At the ML-r2SCAN+U and HSE06 level, Er1 Fe2 In2 O8 Y1 [P2$_1$] shows an optical permittivity ε$_{opt}$ of 4.24.